ML-HSE06 hybrid DFT gives AsCdGaSe [R3m, no. 160] an estimated band gap of 1.09 eV. ML-HSE06 hybrid DFT gives Ni4O4Th3 [I4/mmm, no. 139] an estimated band gap of 0.00 eV. ML-DD-r²SCANH with spin-orbit coupling gives GeSe8Th3 [P-62m, no. 189] an estimated band gap of 1.38 eV. ML-HSE06 hybrid DFT predicts that O30Ti7W6 [P1, no. 1] has an estimated band gap of 0.74 eV. ML-DD-r²SCANH predicts that CaBeSi2C3 [P63/mmc] has an estimated band gap of 1.50 eV. ML-HSE06 hybrid DFT predicts that InSeY3 [Pnma, no. 62] has an estimated band gap of 0.00 eV. ML-evGW0 gives Au2Cs3O4 [C2, no. 5] an estimated band gap of 2.91 eV. ML-HSE06 hybrid DFT predicts that CoMg2O8Ta2 [C2/c, no. 15] has an estimated band gap of 4.36 eV. ML-HSE06+D3 gives AgP2S6Sc [P-31c, no. 163] an estimated band gap of 2.98 eV. ML-HSE06 hybrid DFT gives PoSZr [P-3m1, no. 164] an estimated band gap of 0.00 eV. ML-DD-RSH-CAM with spin-orbit coupling gives ordered ZnIn2Si0.4Ge0.6Sb4 [I-42m, no. 121] an estimated band gap of 0.35 eV. ML-G0W0 with spin-orbit coupling predicts that Li3As [P63/mmc] has an estimated band gap of 1.65 eV. ML-HSE06 hybrid DFT predicts that SrMnSnS4 [P-1] has an estimated band gap of 2.40 eV. ML-HSE06 hybrid DFT gives Au4FrRb3 [R-3m, no. 166] an estimated band gap of 0.94 eV. ML-HSE06 hybrid DFT predicts that Al3CuLa4O12 [R-3c, no. 167] has an estimated band gap of 2.72 eV. ML-HSE06 hybrid DFT gives Ag3O4Pu [I4/mmm, no. 139] an estimated band gap of 1.37 eV. an ML model of an optimally tuned hybrid with spin-orbit coupling predicts that CuGeAsSe [Pca21] has an estimated band gap of 0.63 eV. ML-HSE06 hybrid DFT gives Ag2CdO4Si [Pc, no. 7] an estimated band gap of 1.77 eV. ML-HSE06 hybrid DFT predicts that Fr3Pb5Se20Tl2 [P-1, no. 2] has an estimated band gap of 0.63 eV. ML-HSE06 hybrid DFT gives Ba2DyIn2LuO12Ti2 [I-42d, no. 122] (remark: 4f levels left out) an estimated band gap of 4.58 eV. ML-HSE06 hybrid DFT gives Au4Pd4Sb [P-31c, no. 163] an estimated band gap of 0.00 eV. ML-HSE06 hybrid DFT gives GdZr3 [R-3m, no. 166] an estimated band gap of 0.00 eV. ML-HSE06 hybrid DFT gives CrF3HO7Zn5 [P21, no. 4] an estimated band gap of 3.31 eV. ML-HSE06 hybrid DFT gives Pt6RhSn [P4/mmm, no. 123] an estimated band gap of 0.00 eV.